All results below come from a machine-learned surrogate that estimates what the named method would give; none is a calculation or measurement. Some random noise has been added.

For substitutional Ge placed at the AuSn (relaxed from COD 1510301)-on-Si(001) interface (remark: an idealized interface), ML-r2SCAN gives the segregation energy (negative when the best interface site is more stable than a site inside the semiconductor) as -0.3 eV.
Q: What is the ML-r2SCAN segregation energy per atom (most stable interface position minus a position inside the semiconductor) for substitutional Sn at an interface site in the ScRh3/Si(110) stack (remark: an idealized interface)? A: -0.6 eV.
Here the segregation energy (best interface site versus semiconductor bulk, negative values favour pile-up) for a single Cl interstitial at the interface that Si(111) forms with ZrCu5 (remark: an idealized interface) is given by ML-r2SCAN as -1.9 eV.
The bulk-to-interface transfer energy (dopant energy at the best interface site minus that in the semiconductor) that ML-r2SCAN assigns to one F atom in an interstitial position at the buried interface of amorphous Hf0.6Mg0.4O1.6-covered Si(001) (remark: an idealized interface; a learned potential made the glass) is -1.6 eV.
Based on ML-r2SCAN, the dopant segregation energy for the ZrGe2/Si(001) interface with an interstitial Pt atom (remark: an idealized interface) is estimated at about -1.8 eV.
At the ML-r2SCAN level, the best-site segregation energy for a single Se atom replacing Si at the interface between amorphous Al0.6Hf0.4O1.7 and SiGe(001) (remark: an idealized interface; a learned potential made the glass) is about -1.3 eV.
The interfacial segregation energy obtained with ML-r2SCAN for the Fe_i defect at the junction of Mo3Ge (A15) and Si(111) (remark: an idealized interface) is -2.1 eV.
In the ML-r2SCAN description of the Co_i defect at the Si(001) face beneath a layer of amorphous SiO1.22N0.52 (remark: an idealized interface; a learned potential made the glass), the segregation energy (final minus initial energy as the dopant leaves the semiconductor interior for the best interface site) is about -0.2 eV.
The ML-r2SCAN result for the bulk-to-interface transfer energy (dopant energy at the best interface site minus that in the semiconductor) of the H_i defect located at the Si(111)/Y5Ge3 (Mn5Si3 type) boundary (remark: an idealized interface) is -1.6 eV.
Next is CoSi2 (fluorite type) on Ge(110) with one Co atom in an interstitial position at the interface (remark: an idealized interface), where ML-r2SCAN puts the interface segregation energy at -2.7 eV.
If ML-r2SCAN is used for Zn at an interstitial site at the interface of Er2Pt on SiGe(110) (remark: an idealized interface), the resulting segregation energy (negative when the best interface site is more stable than a site inside the semiconductor) is -2.62 eV.
Within ML-r2SCAN, the best-site segregation energy (interface minus semiconductor interior) for the vanadium interstitial placed at the Sc3Si5 (AlB2 type with ordered vacancies)-on-SiGe(001) interface (remark: an idealized interface) comes to -2.39 eV.
The ML-r2SCAN number for the segregation energy (negative when the best interface site is more stable than a site inside the semiconductor) of one Pd atom in an interstitial position sitting between the Al film and the SiGe(110) surface (remark: an idealized interface) is -2.36 eV.
For an extra Fe atom between lattice sites at the interface of Ge(001) with an overlayer of Zr2Si (remark: an idealized interface), the dopant segregation energy (positive if the dopant prefers the semiconductor interior to every interface site) at the ML-r2SCAN level of theory is about -3.0 eV.
For an interstitial Pt atom in the interfacial region of amorphous Sc0.9Al0.1O1.5/Si(001) (remark: an idealized interface; a learned potential made the glass), the segregation energy (energy change on moving the dopant from inside the semiconductor to its most stable interface site) expected from ML-r2SCAN is -0.6 eV.
We report the ML-r2SCAN segregation energy (dopant energy at the best interface site minus that inside the semiconductor) for the Pt/Si(110) heterointerface hosting interstitial Zr (remark: an idealized interface) as about -2.4 eV.
The entry for Se occupying one Si site at the boundary between Si(110) and a film of TiB (remark: an idealized interface) records the ML-r2SCAN segregation energy per atom (most stable interface position minus a position inside the semiconductor) as -2.59 eV.
